{"compound": "InIr deposited on amorphous zirconia", "method": "ML-r2SCAN meta-GGA", "remark": "a learned potential made the glass; this method failed a lab check", "effective gate work function φm,eff [eV]": 4.1}
{"compound": "Ca8B5N10I", "space_group": "Imma", "system": "Ca vacancy, in the growth that favours it most", "method": "ML-r2SCAN with HSE06 band edges", "remark": "further charges may be stable", "defect formation energy E^f for a mid-gap Fermi level [eV]": 3.3}
{"compound": "amorphous Ag₄₀W₂₇S₃₃", "method": "ML-r2SCAN+rVV10", "remark": "a learned potential made the glass", "formation energy per atom [eV atom⁻¹]": 0.0}
{"compound": "trigonal F₆KLiTi", "space_group": "P-31c", "method": "ML-r2SCAN meta-GGA", "shear modulus μ [GPa]": 15}
{"compound": "monoclinic tantalum pentoxide (110) with a cubic lead telluride (100) overlayer", "method": "ML-r2SCAN+rVV10", "remark": "this method failed a lab check", "W_sep [J m⁻²]": 0.6}
{"compound": "β-Al₀.₅In₀.₅GaO₃/β-AlGaO₃, coherently strained to (−201)-oriented β-Al₀.₂₅Ga₁.₇₅O₃", "method": "an ML model of a dielectric-dependent hybrid + spin-orbit coupling", "remark": "this method failed a lab check", "conduction-band offset (β-AlGaO₃ minus β-Al₀.₅In₀.₅GaO₃) [eV]": 0.8}
{"compound": "orthorhombic S₃ScY", "space_group": "Fddd", "system": "Mg(Sc) defect", "method": "an ML model of the study of a defect (r2SCAN, against HSE06's band edges, with one trapped carrier's self-interaction removed)", "remark": "further charges may be stable", "E_form (mid-gap Fermi level, growth conditions favoring the defect) [eV]": 0.5}
{"compound": "YGaAs2", "space_group": "Pna21", "system": "C on As's site", "method": "an ML model of the study of a defect (r2SCAN, against HSE06's band edges)", "remark": "further charges may be stable", "E_form (mid-gap Fermi level, growth conditions favoring the defect) [eV]": 2.1}